Q: What does ML-r2SCAN meta-GGA give for Zr3CoB7 [Cmcm]?
A: The ε<sub>2</sub> at 0.5 eV excluding the intraband (Drude) term is 54.

Q: What does ML-r2SCAN meta-GGA give for B<sub>6</sub>NbV<sub>2</sub> [#191]?
A: The percentage of solar radiation absorbed by an opaque slab is 34.0 %.

Task: estimate the ML-r2SCAN meta-GGA result for CoPtP [P4/nmm].
Answer: ε<sub>2</sub> at 633 nm 18.9

Task: estimate the ML-r2SCAN meta-GGA result for Ca<sub>2</sub>N<sub>4</sub>NaTc [#31].
Answer: cell volume per atom 16.2 Å^3/atom

Task: estimate the ML-r2SCAN+rVV10 shifted to the HSE06 gap result for BiFrPdS<sub>4</sub> [#140].
Answer: birefringence at 589 nm 0.99

Task: estimate the ML-r2SCAN meta-GGA result for Ba<sub>2</sub>CaO<sub>7</sub>Zr<sub>2</sub> [#139].
Answer: band gap E<sub>g</sub> neglecting spin-orbit coupling (r2SCAN) 3.73 eV

Q: What does ML-r2SCAN meta-GGA give for Al<sub>3</sub>Ni<sub>4</sub>Si [#123]?
A: The N(E<sub>F</sub>) with SOC is 0.347 per eV per atom.

Q: What does ML-r2SCAN+rVV10 give for Fr2RbLiAgBr6 [C2/m]?
A: The net spin moment is 0.000 μB/atom.

Q: What does ML-r2SCAN meta-GGA give for Au<sub>3</sub>GeSc<sub>4</sub> [#25]?
A: The resistivity–mean free path product (ρλ) is 19.7 ×10⁻¹⁶ Ω m².

Task: estimate the ML-r2SCAN meta-GGA result for Ag<sub>4</sub>Pd<sub>6</sub>Pt<sub>3</sub>Ti<sub>3</sub> [#123].
Answer: resistivity–mean free path product (ρλ) 22.4 ×10⁻¹⁶ Ω m²

Q: What does ML-r2SCAN+rVV10 and r2SCAN give for SSb<sub>2</sub>Te<sub>2</sub> [#160]?
A: The effective g<sub>33</sub> along the optimum direction is 74 mV m/N.

Q: What does ML-r2SCAN meta-GGA give for CuIn<sub>4</sub>Pd<sub>5</sub> [#123]?
A: The largest principal plasma frequency is 7.14 eV.

Q: What does ML-r2SCAN meta-GGA give for a neutral Si vacancy in ThPd2Si2 [P4/nmm] (Si-rich)?
A: The ΔE<sub>f</sub> without atomic relaxation is 1.78 eV.

Task: estimate the ML-r2SCAN shifted to the HSE06 gap result for CrO<sub>12</sub>Tl<sub>6</sub> [#148].
Answer: real part of the refractive index for E ∥ c at 589 nm 3.22

Q: What does ML-r2SCAN meta-GGA give for Mo<sub>3</sub>Se<sub>4</sub> [#2]?
A: The phonon contribution to the Helmholtz free energy (T = 298 K) is -14 meV per atom.

Q: What does ML-r2SCAN meta-GGA give for Os<sub>3</sub>Y<sub>7</sub> [#186]?
A: The ε<sub>2</sub> at 1.25 eV excluding the intraband (Drude) term is 30.2.